Estimates from a network trained on simulations for materials that may not exist (not calculations).

Ca2CdTeO6 (P21/c), (10-1) surface by ML-r2SCAN+rVV10 -> VBM depth below vacuum 6.21 eV
Sc-Ru compound ScRu (Pmma), (011)-oriented surface by ML-r²SCAN -> electron work function 3.53 eV
Cs$_{2}$SeS$_{2}$O$_{6}$ (P2$_{1}$/c) by ML-r²SCAN -> electron band mass 7.4 m0
Pd$_{2}$Si(11$\bar{2}$1)/CaPtF$_{6}$(01$\bar{1}$2) junction by ML-r2SCAN+rVV10 (remark: this method failed a lab check) -> ideal work of separation 1.02 J/m^2
SrP$_{2}$O$_{6}$ (C222), (010)-oriented surface by ML-r2SCAN+rVV10 -> VBM depth below vacuum 8.38 eV
MoS$_{2}$ monolayer supported on HfSiS by ML-r2SCAN+rVV10 with HSE06 band edges (remark: this method failed a lab check) -> Φ$_{Bn}$ 0.66 eV
Ca$_{3}$Fe$_{2}$TeO$_{9}$ (C2) by ML-r2SCAN+U -> E$_{f}$ -2.32 eV per atom
VNi$_{3}$–InP(110) interface by ML-r²SCAN -> interfacial energy per unit area (γ$_{int}$) 0.56 J/m^2
LiNdSe2 (R-3m), N on Se's site by an ML model of the study of a defect (r2SCAN+rVV10, against HSE06's band edges, with one trapped carrier's self-interaction removed) (remark: further charges may be stable) -> defect formation enthalpy at mid-gap E$_{F}$ under the growth conditions most favourable to the defect 1.51 eV
Mn-Nb-Al compound Mn$_{2}$NbAl (P4/mmm) by ML-r²SCAN -> rigidity modulus 72 GPa
Na$_{2}$AsS$_{3}$ (C2/m) by ML-GGA-PBEsol -> bulk modulus B 20.8 GPa
LiAl$_{4}$O$_{5}$(OH)$_{3}$ (R3m) by ML-HSE -> estimated band gap 7.56 eV
V$_{2}$CH (P$\bar{3}$m1) by ML-r²SCAN -> electron-phonon resistivity at 300 K 11.5 uOhm cm
YIn3O6 (P31m) by ML-r²SCAN -> rigidity modulus 54 GPa
bismuth zirconium niobium sulfide (BiZrNbS$_{6}$) (P2$_{1}$) by ML-r²SCAN -> estimated band gap 0.83 eV
WSSe monolayer (S side down) supported on Ta(111) by ML-r2SCAN+rVV10 with HSE06 band edges (remark: this method failed a lab check) -> Φ$_{Bn}$ 0.69 eV